Task: estimate the ML-r2SCAN result for Zn3Sc2SnO8 (space group C2/m).
Answer: bulk modulus 158 GPa

Task: estimate the ML-r2SCAN result for Ba4Cu3In (space group Pmm2).
Answer: bulk modulus 20.3 GPa

Task: estimate the ML-r2SCAN result for CsKRa2Mg3As4 (space group P21).
Answer: bulk modulus 29.6 GPa

Task: estimate the ML-r2SCAN+rVV10 result for RbZnSn (space group P63/mmc).
Answer: bulk modulus 25.6 GPa